Values estimated by a neural network for real and hypothetical materials (not first-principles results).

At the ML-r2SCAN+rVV10 level, a film of Fm3̄m Co₂FeSi (100) on F4̄3m GaP (110) (remark: this method failed a lab check) shows a work of separation of 2.99 J/m².